compound & space group & method & remark & result \\
\hline
amorphous Ge33Mg20S31Te16 & - & ML-r2SCAN+D3 & a learned potential made the glass & predicted gap without tail states 1.73 eV \\
WPtZn & #216 & ML-r2SCAN & - & predicted band gap 0.00 eV \\
film of MnSb (10-11) on 1T'-MoTe2 (001) & - & ML-r2SCAN+rVV10 & this method failed a lab check & work of separation 0.91 J/m² \\
Ca2NiGe6S10O5 & P21 & ML-r2SCAN+U & - & bulk modulus 37.9 GPa \\